Estimated by a model fitted to DFT

According to surrogate HSE, a substitutional F impurity at the C site neighboring a substitutional S impurity at the C site in 4H-SiC has a binding energy (positive if they attract) (Fermi level at mid-gap) of 0.16 eV.